Approximate values from a learned model (not simulated directly)

With ML-DFT-LDA, we obtain for C2ZnZr4 (space group Cmcm) a K0 of 164 GPa.
With ML-r²SCAN, we obtain for a neutral O monovacancy (V_O) in K3O6Pt2 (space group R-3) (O-rich) a formation enthalpy of 1.61 eV.
Calculations on amorphous Ge58Si7Se25S10 with an ML model of a learned potential yield a mass density of 4.33 g/cm3.
With ML-r2SCAN+rVV10, we obtain for amorphous 95ZrO2-5TeO2 (mol%) (remark: a learned potential made the glass) a per-atom formation energy of -3.54 eV/atom.
With ML-HSE, we obtain for the (11-1) surface of Li4Ni2MgTi2N6 (space group C2/m) (from the bulk band edges) an ionization potential (IP) of 4.06 eV.
Calculations on C2MoSc(10-10) surface (space group P6_3/mmc) with ML-r²SCAN yield a WF of 3.63 eV.
With ML-r²SCAN, we obtain for AmK3O6Sr2 (space group C2/m) a hole effective mass of 9.0 m_e.
With ML-r²SCAN, we obtain for a neutral Ho vacancy in HoOF (space group R-3m) (Ho-rich) a formation enthalpy of 14.29 eV.
Calculations on Ni5Sc4Sn5Ta (space group R3m) with ML-r²SCAN yield an ωp of 1.98 eV.
Calculations on Cl7Cs2PrRb4S (space group Pmc2_1) (at 300 K) with ML-r2SCAN+rVV10 yield a κL (isotopically pure) of 0.55 W/mK.
Calculations on the 1L MoS2/Pt (111) interface with ML-r2SCAN+rVV10 with HSE06 band edges (remark: this method failed a lab check) yield an n-type barrier height of 0.88 eV.
With ML-HSE, we obtain for the (001) surface of NaLiF2 (space group C2/c) (from the bulk band edges) an ionization potential (IP) of 8.98 eV.
With ML-r²SCAN, we obtain for N8NpUY4(110) surface (space group Pbam) an ionization potential (IP) of 3.32 eV.
Calculations on amorphous Ta21S58Se21 with ML-r²SCAN (remark: a learned potential made the glass) yield a static relative permittivity of 12.1.
With ML-r2SCAN+rVV10, we obtain for DySSn2TeTh (space group Pm) (remark: 4f levels left out) a predicted band gap Eg of 0.00 eV.
Calculations on a neutral Ag monovacancy (v_Ag) in AgF11V2 (space group I4/mcm) (Ag-rich) with ML-r²SCAN yield a formation enthalpy of 1.95 eV.
Calculations on amorphous 83.7SiO2-12.2Y2O3-4.1Ta2O5 (mol%) with ML-r²SCAN (remark: a learned potential made the glass) yield a predicted Eg including tail states of 4.41 eV.
Calculations on the β-In0.5Al0.5GaO3–β-Al0.5In0.25Ga1.25O3 heterointerface, (010) orientation, at the in-plane lattice constant of β-Al0.5In0.25Ga1.25O3 with an ML model of a dielectric-dependent hybrid with spin–orbit coupling (remark: this method failed a lab check) yield a conduction band offset of β-Al0.5In0.25Ga1.25O3 with respect to β-Al0.5In0.5GaO3 of 0.32 eV.
Calculations on InP/In0.375Ga0.625As0.9375Sb0.0625 on GaAs0.625P0.375(001) with ML-HSE06 with spin–orbit coupling (remark: this method failed a lab check) yield a valence band offset of InP with respect to In0.375Ga0.625As0.9375Sb0.0625 of -0.58 eV.
Calculations on the β-Al1.25In0.5Ga0.25O3–β-In0.25Al0.75GaO3 heterointerface, (001) orientation, at the in-plane lattice constant of β-Al1.25Ga0.75O3 with an ML model of a dielectric-dependent hybrid with spin–orbit coupling (remark: this method failed a lab check) yield a valence band offset of β-Al1.25In0.5Ga0.25O3 with respect to β-Al0.75In0.25GaO3 of -0.03 eV.
With ML-r²SCAN, we obtain for Ag2Cr3O8Ta (space group C2/c) a hole effective mass of 5.5 m_e.
With ML-r²SCAN, we obtain for LaCuZn2 (space group R-3m) an ωp of 4.38 eV.
With ML-r2SCAN+rVV10, we obtain for amorphous 60.1CaO-28B2O3-11.9P2O5 (mol%) (remark: a learned potential made the glass) a Young's modulus of 62 GPa.
With ML-r²SCAN, we obtain for Co3Re2Si (space group Cmmm) a predicted band gap Eg of 0.00 eV.
With ML-HSE06 on a learned potential's paths, we obtain for Co migration by the interstitial mechanism in CoGaO2 (space group R-3m) (charge: 1, path: the easiest) an activation barrier for hopping of 1.01 eV.
Calculations on S3Y2(01-13) surface (space group P-3m1) with ML-r²SCAN yield a surface formation energy of 0.51 J m⁻².
Calculations on Be32NiTe32 (space group R3m) with ML-r²SCAN (remark: without LO-TO splitting) yield a highest phonon wavenumber at q = 0 (without LO–TO splitting) of 591 cm-1.
With ML-r2SCAN+rVV10, we obtain for the (100) surface of CsTl5Ga6Se12 (space group P4/nbm) an ionization potential (IP) of 5.62 eV.
With ML-r²SCAN, we obtain for amorphous Sc82Nb7N11 at 2.226 g/cm³ (remark: a learned potential made the glass) a static relative permittivity of 16.0.
With ML-r²SCAN, we obtain for LaNbO4 (space group Pnna) a high-frequency dielectric constant of 4.65.
Calculations on Ag(111) on ZrC(001) (rock salt structure) with ML-r2SCAN+rVV10 (remark: this method failed a lab check) yield an interfacial cleavage energy of 1.68 J m⁻².
With ML-r2SCAN+rVV10, we obtain for amorphous 31.9Ga2O3-51.9SnO2-16.3In2O3 (mol%) (remark: a learned potential made the glass) a Young's modulus of 122 GPa.